A fitted model's guesses for known or invented materials

When Dy(IO3)3 in R-3 is calculated with ML-HSE06 (remark: 4f levels left out), the predicted minimum vertical gap between the valence and conduction bands is 5.28 eV. We ran ML-HSE06 on Np4Te3OF12 in P1 and found that its predicted minimum vertical gap between the valence and conduction bands is 1.62 eV. When Na2BH5 in Pnma is calculated with ML-r2SCAN, the predicted minimum vertical gap between the valence and conduction bands is 5.71 eV. When Zn3RhO4 in P-1 is calculated with ML-r²SCAN+U, the predicted minimum vertical gap between the valence and conduction bands is 0.43 eV. We ran ML-HSE06 on KAgAlF6 in C2 and found that its predicted minimum vertical gap between the valence and conduction bands is 3.00 eV. We ran ML-r²SCAN+U on CaNSnO5 in P42/mnm and found that its predicted minimum vertical gap between the valence and conduction bands is 1.01 eV. We ran ML-r2SCAN on Cs3LiCu2Te2S in Cmcm and found that its predicted minimum vertical gap between the valence and conduction bands is 2.04 eV. When Nb3SeI7 in P3m1 is calculated with ML-HSE06, the predicted minimum vertical gap between the valence and conduction bands is 1.29 eV. When MgIn2Po4 in I-42m is calculated with ML-r²SCAN+rVV10, the predicted minimum vertical gap between the valence and conduction bands is 0.27 eV. When FeZrTaN4 in P41 is calculated with ML-r2SCAN, the predicted minimum vertical gap between the valence and conduction bands is 0.56 eV. We ran ML-r²SCAN+rVV10 on Cd3TeS2 in Cm and found that its predicted minimum vertical gap between the valence and conduction bands is 1.15 eV. When Cd5Sb4O15 in P1 is calculated with ML-HSE06, the predicted minimum vertical gap between the valence and conduction bands is 2.33 eV. We ran ML-r2SCAN on BiSb3As2Br18 in Pmn21 and found that its predicted minimum vertical gap between the valence and conduction bands is 2.38 eV. We ran ML-HSE06 on Re4Te3Se4S in R-3 and found that its predicted minimum vertical gap between the valence and conduction bands is 1.01 eV. We ran ML-HSE06 on C5H5GaO4 in C2/c and found that its predicted minimum vertical gap between the valence and conduction bands is 5.81 eV. When C2H8CdBr2N4Se2 in Pmn21 is calculated with ML-r²SCAN+rVV10, the predicted minimum vertical gap between the valence and conduction bands is 3.27 eV. When Sr4CuO5 in Cmcm is calculated with ML-r2SCAN, the predicted minimum vertical gap between the valence and conduction bands is 1.45 eV. When LaNi2SeTe6 in P42/m is calculated with ML-r²SCAN+U, the predicted minimum vertical gap between the valence and conduction bands is 0.59 eV. We ran ML-HSE06 on Cs4Rb2Ti2O7 in P21/c and found that its predicted minimum vertical gap between the valence and conduction bands is 4.86 eV. We ran ML-r²SCAN+U on Mg4O(OH)4F2 in P4/mbm and found that its predicted minimum vertical gap between the valence and conduction bands is 5.20 eV. When Ba2NbO3P in Cmcm is calculated with ML-r2SCAN, the predicted minimum vertical gap between the valence and conduction bands is 0.49 eV. When C18H12O14Na2 in P-1 is calculated with ML-HSE06, the predicted minimum vertical gap between the valence and conduction bands is 3.50 eV. We ran ML-r²SCAN+U on K4V8Sb7F41 in P1 and found that its predicted minimum vertical gap between the valence and conduction bands is 0.82 eV. When LaBO3 in P21/c is calculated with ML-HSE06+D3, the predicted minimum vertical gap between the valence and conduction bands is 6.72 eV. We ran ML-r²SCAN+rVV10 on C12H2F8N2 in P21/c and found that its predicted minimum vertical gap between the valence and conduction bands is 2.13 eV. We ran ML-r²SCAN+rVV10 on BaAuSbTe3 in P21/m and found that its predicted minimum vertical gap between the valence and conduction bands is 0.69 eV. When BiAsF6 in P1 is calculated with ML-r²SCAN+rVV10, the predicted minimum vertical gap between the valence and conduction bands is 5.03 eV. When C4H12N6O3 in P-1 is calculated with ML-r²SCAN+rVV10, the predicted minimum vertical gap between the valence and conduction bands is 3.74 eV. When Ba3CaCo2O6 in Pban is calculated with ML-r²SCAN+U, the predicted minimum vertical gap between the valence and conduction bands is 2.27 eV. When MgNiGe2O6 in C2/c is calculated with ML-r²SCAN+U, the predicted minimum vertical gap between the valence and conduction bands is 3.04 eV. We ran ML-r²SCAN+rVV10 on GeTeS in C2/m and found that its predicted minimum vertical gap between the valence and conduction bands is 0.65 eV. We ran ML-r2SCAN on Fe3Se4S2 in Pm and found that its predicted minimum vertical gap between the valence and conduction bands is 0.99 eV.